Estimates, from a fitted model

Columns: ML-estimated fundamental gap [electron-volts]; ML-estimated point of fusion [K]; ML-estimated thermal conductivity κ [W/(cm K)]; ML-estimated shear modulus [GPa]
InS9SbY4 1.96, 1462, 0.0084, 30
Na4O15S4Se3Ti3 2.41, 808, 0.0148, 21
Ho4O7Sn 3.72, 2048, 0.0203, 59
Ba3La2S16Ta4 [Pbcn, No. 60] 1.65, 1549, 0.0069, 27
Ba2BiS5Y 1.92, 1614, 0.0071, 26
Li2In2S3Se 3.22, 1220, 0.0386, 17
Br6CdCs2 2.81, 756, 0.00463, 6.3
AsNiP [Cc] 0.48, 1174, 0.082, 66
PSY 1.36, 1853, 0.0351, 56
AsB5Li2Mn3O14 3.95, 1266, 0.0298, 49
Be0.19Zn0.81O 3.85, 1995, 0.133, 55
Bi2Br15Cs4Na2Sm 2.69, 868, 0.00238, 7.4
Sr0.2Ca2.8Bi1.06N0.97O0.05 0.96, 1735, 0.0193, 46
BI2O3RbZn2 [R32, No. 155] 5.35, 1056, 0.0165, 12
ZnH2C2ClN3 4.71, 535, 0.0173, 9
NaSe2Tl 1.52, 837, 0.0069, 13
AsGd3O6 [C2, No. 5] 4.22, 1885, 0.0186, 49
Mg0.24Mn0.76GeN2 2.76, 1681, 0.092, 75
BiCuOS0.33Se0.67 0.87, 1214, 0.0080, 35
OPtSe 1.02, 1175, 0.095, 35
Sb2Te0.6Se2.4 [R-3m, No. 166] 0.45, 941, 0.0100, 21
NaSbP2Se6 1.89, 748, 0.0095, 10
Li0.96Cs0.04Br 7.31, 789, 0.0125, 15
Er0.8Y0.2AlO3 7.25, 2085, 0.0441, 120